Approximate values from a learned model for known or invented materials

We ran ML-r2SCAN on La4Ag3Pd in Pmm2, no. 25 and found that its Debye temperature θ_D is 137 K.
We ran ML-r²SCAN+rVV10 on C10H9CuTi3O6PV in P-1, no. 2 and found that its Debye temperature θ_D is 324 K.
When Ba28Sb2Te3P14 in I41/amd is calculated with ML-r²SCAN+rVV10, the Debye temperature θ_D is 180 K.
We ran ML-r2SCAN on RhSc3 in R-3m, no. 166 and found that its Debye temperature θ_D is 294 K.
We ran ML-r2SCAN on V3Cr2Al in P4/mmm, no. 123 and found that its Debye temperature θ_D is 510 K.
When Sr6Zn10GaC4N4 in P4/mmm, no. 123 is calculated with ML-r²SCAN+rVV10, the Debye temperature θ_D is 367 K.
We ran ML-r2SCAN on CaPd2P in Pnma, no. 62 and found that its Debye temperature θ_D is 316 K.
When Zn2MnO4 in P4322, no. 95 is calculated with ML-r²SCAN+U, the Debye temperature θ_D is 533 K.
When CdAl2SeS3 in P1 is calculated with ML-r2SCAN, the Debye temperature θ_D is 298 K.
We ran ML-r²SCAN+rVV10 on AuGaI4 in I-4, no. 82 and found that its Debye temperature θ_D is 110 K.
When Si4CoGeC2 in Amm2, no. 38 is calculated with ML-r2SCAN, the Debye temperature θ_D is 687 K.
When La4RuPd2 in C2/m, no. 12 is calculated with ML-r2SCAN, the Debye temperature θ_D is 160 K.
When Co2ScCrO6 in R3, no. 146 is calculated with ML-r²SCAN+U, the Debye temperature θ_D is 708 K.
We ran ML-r2SCAN on Ti6ZnGa in Cmmm, no. 65 and found that its Debye temperature θ_D is 422 K.
When Mg2Zr4Ga7Mo6Rh in R-3m, no. 166 is calculated with ML-r2SCAN, the Debye temperature θ_D is 397 K.
We ran ML-r2SCAN on Ca5Mn17Ge8 in Amm2, no. 38 and found that its Debye temperature θ_D is 367 K.
When Er2B4C in Immm, no. 71 is calculated with ML-r2SCAN, the Debye temperature θ_D is 599 K.
When Ca3Mn2Ag2P4 in P-3m1, no. 164 is calculated with ML-r2SCAN, the Debye temperature θ_D is 366 K.
When Y2NiIn3 in Pmm2, no. 25 is calculated with ML-r2SCAN, the Debye temperature θ_D is 276 K.
We ran ML-r2SCAN on Zr3Cu2Zn7 in R-3m, no. 166 and found that its Debye temperature θ_D is 376 K.
When ScCu3SiAsS2 in P63/mmc, no. 194 is calculated with ML-r2SCAN, the Debye temperature θ_D is 361 K.
When Pt3Ir2Pd in P-3m1, no. 164 is calculated with ML-r2SCAN, the Debye temperature θ_D is 306 K.
We ran ML-r²SCAN+rVV10 on Os2GeBi in Cmcm, no. 63 and found that its Debye temperature θ_D is 217 K.
We ran ML-r2SCAN on Pd4Au3Sc in I4/mmm, no. 139 and found that its Debye temperature θ_D is 251 K.